Calculated results with some random noise added

approximate HSE06 run on quartz (SiO2) in P3221, As_Si-P_Si pair (remark: the host may rearrange around As_Si–P_Si(0)) finished: binding energy, neutral complex from neutral partners = 3.87 eV
approximate HSE06 run on A-La2O3, first-neighbour pair formed by N at a site normally held by O and the N-on-O substitution (remark: a level of N_O–N_O may be missing) finished: neutral binding energy = 0.87 eV
approximate HSE06 run on wurtzite GaN, Fe_Ga-Sc_Ga complex finished: binding energy (positive if they attract) (between neutral defects) = -0.1 eV
approximate HSE06 run on monoclinic HfO2, Si_Hf-F_i complex (remark: the host may rearrange around Si_Hf–F_i(0); Si_Hf–F_i can rearrange into a lower defect; the host may rearrange around F_i(0); F_i can rearrange into a lower defect) finished: binding energy (attraction positive) for Si_Hf(0) + F_i(0) → Si_Hf–F_i(0) = 0.7 eV
approximate HSE06 run on HfZrO4 in Pc, complex of lanthanum in place of one hafnium atom and yttrium substituting for zirconium, an ordered alloy finished: binding energy in the neutral charge state = 0.82 eV
approximate HSE06 run on MgO in Fm-3m, Ga on Mg's site next to Ga on Mg's site finished: binding energy (positive if they attract) (between neutral defects) = 0.64 eV
approximate HSE06 run on wurtzite AlN, B_Al-Sc_Al pair finished: energy released by the reaction B_Al(0) + Sc_Al(0) + e⁻ → B_Al–Sc_Al(-1) = 0.17 eV
approximate HSE06 run on zircon-type ZrSiO4, Al on Si's site next to interstitial H finished: energy released by the reaction Al_Si(-1) + H_i(+1) → Al_Si–H_i(0) = 0.76 eV